{"compound": "TiTa2Sn", "space_group": "Cmcm", "method": "ML-DFT (r2SCAN)", "root-mean-square Fermi velocity [×10⁵ m/s]": 2.82}
{"compound": "SY4Au", "space_group": "I4/mcm", "method": "ML-DFT (r2SCAN)", "root-mean-square Fermi velocity [×10⁵ m/s]": 2.27}
{"compound": "tetragonal V8CoSi2Sb4", "space_group": "I-42m, no. 121", "method": "ML-DFT (r2SCAN)", "root-mean-square Fermi velocity [×10⁵ m/s]": 1.66}
{"compound": "U3Zn4Ge4", "space_group": "Immm", "method": "ML-DFT (r2SCAN)", "root-mean-square Fermi velocity [×10⁵ m/s]": 2.59}
{"compound": "tetragonal PbCrSe2", "space_group": "P4/nmm, no. 129", "method": "ML-r2SCAN+rVV10", "root-mean-square Fermi velocity [×10⁵ m/s]": 5.19}
{"compound": "rhombohedral TaCo2SiSn3Rh", "space_group": "R3m, no. 160", "method": "ML-DFT (r2SCAN)", "root-mean-square Fermi velocity [×10⁵ m/s]": 4.08}
{"compound": "orthorhombic Fe3AgBPdPt8", "space_group": "Pmmm, no. 47", "method": "ML-DFT (r2SCAN)", "root-mean-square Fermi velocity [×10⁵ m/s]": 4.67}
{"compound": "tetragonal Sc3PdGa", "space_group": "P4nc, no. 104", "method": "ML-DFT (r2SCAN)", "root-mean-square Fermi velocity [×10⁵ m/s]": 3.41}
{"compound": "CaZn10Al2", "space_group": "Fmmm", "method": "ML-DFT (r2SCAN)", "root-mean-square Fermi velocity [×10⁵ m/s]": 9.0}
{"compound": "tetragonal Sc2CuGa2", "space_group": "P4/mbm, no. 127", "method": "ML-DFT (r2SCAN)", "root-mean-square Fermi velocity [×10⁵ m/s]": 4.02}
{"compound": "BaCu3Pd4O12", "space_group": "Im-3", "method": "ML-r2SCAN+U", "root-mean-square Fermi velocity [×10⁵ m/s]": 1.95}
{"compound": "hexagonal La2IrIn3", "space_group": "P63/mmc, no. 194", "method": "ML-DFT (r2SCAN)", "root-mean-square Fermi velocity [×10⁵ m/s]": 3.52}
{"compound": "orthorhombic TiCu2Rh2", "space_group": "Immm, no. 71", "method": "ML-DFT (r2SCAN)", "root-mean-square Fermi velocity [×10⁵ m/s]": 4.24}
{"compound": "tetragonal TiNi3Rh4", "space_group": "P4/mmm, no. 123", "method": "ML-DFT (r2SCAN)", "root-mean-square Fermi velocity [×10⁵ m/s]": 3.32}
{"compound": "Cd3Rh3Ga2", "space_group": "Cmcm", "method": "ML-DFT (r2SCAN)", "root-mean-square Fermi velocity [×10⁵ m/s]": 5.95}
{"compound": "HfNb3Al2C2", "space_group": "P3m1", "method": "ML-DFT (r2SCAN)", "root-mean-square Fermi velocity [×10⁵ m/s]": 4.67}
{"compound": "orthorhombic ZrIrCu4", "space_group": "Cmcm, no. 63", "method": "ML-DFT (r2SCAN)", "root-mean-square Fermi velocity [×10⁵ m/s]": 4.29}
{"compound": "rhombohedral Sr3Co2", "space_group": "R-3c, no. 167", "method": "ML-DFT (r2SCAN)", "root-mean-square Fermi velocity [×10⁵ m/s]": 2.44}
{"compound": "orthorhombic Sc2Mg2Cu", "space_group": "Cmc21, no. 36", "method": "ML-DFT (r2SCAN)", "root-mean-square Fermi velocity [×10⁵ m/s]": 2.86}
{"compound": "monoclinic Sr8Rh2O", "space_group": "Pc, no. 7", "method": "ML-r2SCAN+rVV10", "root-mean-square Fermi velocity [×10⁵ m/s]": 2.61}
{"compound": "hexagonal CrNi6Ru", "space_group": "P-6m2, no. 187", "method": "ML-DFT (r2SCAN)", "root-mean-square Fermi velocity [×10⁵ m/s]": 1.97}
{"compound": "cubic Mn7Al19Cr2Ru4", "space_group": "P213, no. 198", "method": "ML-DFT (r2SCAN)", "root-mean-square Fermi velocity [×10⁵ m/s]": 1.91}
{"compound": "Zn9Ga6Cu5Ni12Rh8", "space_group": "P3m1", "method": "ML-DFT (r2SCAN)", "root-mean-square Fermi velocity [×10⁵ m/s]": 4.39}
{"compound": "rhombohedral Cu3Ir7P2", "space_group": "R-3m, no. 166", "method": "ML-DFT (r2SCAN)", "root-mean-square Fermi velocity [×10⁵ m/s]": 4.15}